Properties predicted by machine learning for possibly hypothetical materials:

Sn2Mg2NaCs3 (space group No. 6) | ML-r2SCAN meta-GGA | r2SCAN gap without the coupling: 0.4 eV
NbSbO5 (space group No. 15), at T = 300 K | ML-r2SCAN meta-GGA | lattice thermal conductivity in 100 nm grains: 4.3 W/(m K)